a-Si0.51Al0.29Sr0.2O1.46N0.13 by an ML model of a learned potential -> mass density ρ_m 2.96 g cm⁻³
tetragonal Zr3Te(101) contact to orthorhombic SrY2O4(100) by ML-r2SCAN+rVV10 with HSE06 band edges (remark: this method failed a lab check) -> barrier height Φ_Bn 1.25 eV